These calculated values have been blurred a little, so none is exact.

What does approximate HSE06+SOC give for the energy change on segregation from the bulk of In for Si in the film (site 4, with 6 Ti and 2 Si as neighbours) at a contact of amorphous Ti0.50Si0.50 on Si, sample 15? about -1.6 eV.
Evaluating the energy change on segregation from the bulk for a-Ti₀.₆₂(Si,Ge)0.38/Si₀.₅Ge₀.₅ contact sample #2 with Si-site P (plane 2, site #3, neighbors 1 × Ti, 2 × Ge, 2 × Si) with approximate r²SCAN (VASP, unrelaxed, k points: 2) gives -0.40 eV.
The approximate r²SCAN (VASP, relaxed, force limit: 0.01) prediction for the energy change on segregation from the bulk of the B-on-Si defect in atomic layer 3 (site 3, next to 4 Si atoms) of the Si/amorphous Zr₀.₅₀Si₀.₅₀ junction, sample 1 is about -0.4 eV.
Q: What is the approximate HSE06 (VASP, unrelaxed) energy change on segregation from the bulk for a-Ti₀.₆₂(Si,Ge)0.38/Si₀.₅Ge₀.₅ contact sample #3 with Si-site Sn (plane 1, site #1, neighbors 3 × Ti, 2 × Ge, 1 × Si)? A: about -0.3 eV.
The approximate HSE06+SOC number for the energy change on segregation from the bulk of the Al-on-Si defect in atomic layer 3 (site 1, next to 4 Si atoms) of the Si/amorphous Ti₀.₃₃Si₀.₆₇ junction, sample 2 is -0.54 eV.
[approximate r²SCAN (VASP, relaxed)] The energy change on segregation from the bulk for Se_Si in the film at the a-Ti₀.₅₀Si₀.₅₀/Si interface (sample 8, site 7, neighbors: 6 Ti, 2 Si) is -1.50 eV.
According to approximate r²SCAN (VASP, relaxed, k points: 4), the energy change on segregation from the bulk for the As-on-Si defect in atomic layer 3 (site 1, next to 4 Si atoms) of the Si/amorphous Ti₀.₃₃Si₀.₆₇ junction, sample 2 equals -0.55 eV.
Method: approximate HSE06 (Ansatz, unrelaxed, k points: 2, spin orbit: False); property: energy change on segregation from the bulk; structure: the Sb-on-Si defect in atomic layer 5 (site 1, next to 4 Si atoms) of the Si/amorphous Ti₀.₅₀Si₀.₅₀ junction, sample 14; value: 0.01 eV.
Property: energy change on segregation from the bulk; system: the C-doped a-Ti₀.₅₀(Si,Ge)0.50/Si₀.₅Ge₀.₅ contact (sample 4, dopant on Ge site 3 in plane 1, next to 4 Ti, 2 Ge and 1 Si); approximate HSE06+SOC value: -0.3 eV.
Applied to B_Si in the film at the a-Ti₀.₅₀Si₀.₅₀/Si interface (sample 8, site 7, neighbors: 6 Ti, 2 Si), approximate HSE06+SOC gives the energy change on segregation from the bulk as about -1.0 eV.
For the energy change on segregation from the bulk for carbon replacing silicon at site 1 (surrounded by 2 Ge and 2 Si) in atomic layer 4 of sample 3 of an amorphous Ti₀.₆₂(Si,Ge)0.38 contact on Si₀.₅Ge₀.₅, the approximate HSE06+SOC value is -0.24 eV.
Property: energy change on segregation from the bulk; system: B substituting for Ge in plane 4 (site 3, 3 Ge and 1 Si neighbors) at the a-Ti₀.₅₀(Si,Ge)0.50/Si₀.₅Ge₀.₅ interface, sample 3; approximate r²SCAN (VASP, unrelaxed) value: 0.0 eV.
The approximate r²SCAN (VASP, relaxed) functional places the energy change on segregation from the bulk for P for Ge in plane 3 (site 4, with 3 Ge and 1 Si as neighbours) at a contact of amorphous Ti0.50(Si,Ge)0.50 on Si0.5Ge0.5, sample 4 at about -0.59 eV.
The predicted energy change on segregation from the bulk for C in a void of the film (site 1, with 3 Ti as neighbours) at a contact of amorphous Ti0.62Si0.38 on Si, sample 2, using approximate HSE06+SOC, is about -1.3 eV.
We consider In for Si in plane 1 (site 1, with 1 Ge and 3 Si as neighbours) at a contact of amorphous Ti0.33(Si,Ge)0.67 on Si0.5Ge0.5, sample 3, for which the approximate r²SCAN (VASP, relaxed, spin orbit: False) energy change on segregation from the bulk is about -0.52 eV.
If you need the energy change on segregation from the bulk for the In-on-Si defect in atomic layer 3 (site 1, next to 4 Si atoms) of the Si/amorphous Ti₀.₅₀Si₀.₅₀ junction, sample 7, approximate HSE06 (Ansatz, unrelaxed, spin orbit: False) gives -1.1 eV.
